Estimates, from a fitted model

Columns: ML-estimated lattice constant a [Å]; ML-estimated isotropic shear modulus [GPa]; ML-estimated volume per atom [Å^3]; ML-estimated bulk modulus [GPa]; ML-estimated highest phonon frequency ω_max [cm⁻¹]
As10 Hg7 I1 [P-31m], 9.3 19.0 26 45.5 256
Cl4 Er1 Li1 [I4_1/a], 7.3 12.7 23 33.6 298
Mn0.997Na0.003S [P6_3/mmc], 4.06 35.3 18.0 69 252
Co0.6Cu0.4Pt3 [Pm-3m], 3.83 81 14.2 249 220
Gd1 Mn4 Sb8 [I4/mmm], 8.0 39.2 23 63 217
EuPt2Si2 [I4/mmm], 4.25 50.0 17.7 137 369
Mo4.7Re0.3Si3 [I4/mcm], 10.1 124 14.2 246 488
Mn2.94Al0.06O4 [Fd-3m], 8.2 49.6 10.9 165 653
Co2 Te1 [Fd-3m], 4.94 31.9 15.7 80 269
LaAg0.6Au0.4Sb2 [P4/nmm], 4.43 32.6 26 73 151
Eu1 Se4 Sm2 [I-43d], 10.1 31.3 26 66 195
Au2 Ge2 Nd1 [I4/mmm], 4.35 34.5 19.8 101 235
DyCuCd [P-62m], 7.5 29.0 21 74 184
Ag1 As2 Y1 [P4/nmm], 3.99 41.0 20 85 207
B2 C1 Rh2 Tm1 [I4/mmm], 3.68 61 12.0 216 1199
Cu0.1In0.9Cr2Se4 [Fd-3m], 11.2 24.9 22 69 292
CaCo3 [Pm-3m], 4.63 39.5 15.1 93 283
BaY0.05Gd0.95Mn2O5 [P4/nmm], 4.88 65 13.3 124 635
YH3CN3 [P63/m], 6.4 24.5 10.2 58 3953
EuAg0.95Se0.1Te0.9F [P4/nmm], 4.47 23.0 22 53 240
Mo5Si0.3B2.7 [I4/mcm], 6.3 161 11.9 298 608
Mn0.09Sb0.91O2 [P4_2/mnm], 6.22 67 12.6 118 805
YbRh1.7Fe0.3Si2 [I4/mmm], 4.43 71 15.7 164 423
Ge1 Mn3 O1 [I4/mcm], 5.06 57 12.7 104 459
Li1 O6 W1 [R-3], 5.65 21.3 12.6 31.4 1072
Cr0.1Zr0.9N0.73 [Fm-3m], 6.12 124 13.1 216 556
Mn1 O6 S1 Sr2 [I4/m], 7.3 43.8 12.6 107 1031
O4 Rh2 Sr1 [Fd-3m], 8.5 56 12.0 168 612
Fe2 I1 Tl2 [P6_3/mmc], 4.55 14.7 24 36.6 231
Co1 O4 Sr1 Yb1 [I4/mmm], 3.91 64 12.4 136 656
Ge1 Ni2 Yb1 [P6_3/mmc], 4.50 43.4 15.1 123 259
GeYb2O3F2 [P31m], 5.58 52 13.2 108 677